I4/mmm Sr2ZnN2(110) on F-43m NbRuSb(110) / ML-r2SCAN+rVV10 with HSE06 band edges / valence offset (film less substrate): -1.18 eV
Cu$_{2}$HgSiSe$_{4}$(110) covered by Ga$_{2}$AsP(001) [zincblende (100)] / ML-r2SCAN+rVV10 with HSE06 band edges / valence offset (film less substrate): 0.56 eV